Properties predicted by machine learning for real and hypothetical materials (not calculations).

Calculations on orthorhombic ScZr5Rh6 (Cmmm) with ML-r²SCAN yield a permittivity at 633 nm (ε1) of -3.5.

With ML-r2SCAN shifted to the HSE06 gap + SOC, we obtain for tetragonal InAsO4 (I41/a) a birefringence at long wavelengths of 0.035.

Calculations on monoclinic Na2Zr6Br2O3 (P2/m) with ML-r²SCAN yield a colour CIELAB (L*) of 71.0.

Calculations on tetragonal YSbVO (P4/nmm) with ML-r²SCAN yield a reflectance (dip in reflectance) of 29.5 %.

Calculations on BaGa6 (Cmcm) with ML-r²SCAN yield a Debye temperature of 297 K.

With ML-HSE, we obtain for orthorhombic CaMgSnO4 (Imma) an estimated least direct gap with spin-orbit coupling of 4.28 eV.

With ML-r²SCAN, we obtain for orthorhombic Ba5CaMg6 (Immm) a longitudinal sound speed of 3.24 km/s.

Calculations on ScZrAuCu (F-43m) with ML-r²SCAN yield an interband ε2 (2 eV) of 9.3.

With ML-r²SCAN, we obtain for hexagonal K3Ta3O6(BO3)2 (P-62m) (300 K) a tunnelling percent of conductivity of 32.8.

With ML-r²SCAN, we obtain for monoclinic CsHoS2 (P2) an electron mass (along c) of 0.54 m_e.

With ML-r2SCAN+U shifted to the HSE06 gap, we obtain for trigonal ScNiAtO6 (P-31c) a refractive index at 589 nm (along c) of 2.49.

Calculations on monoclinic Y6CTe3Bi2 (C2/m) with ML-r2SCAN+rVV10 yield a width of hyperbolic range of 0.000 eV.